Surrogate-model predictions for materials that may not exist (not simulated directly).

When Al23Co3Cu6Pt3 (space group P1) is calculated with ML-r²SCAN, the bulk modulus is 128 GPa.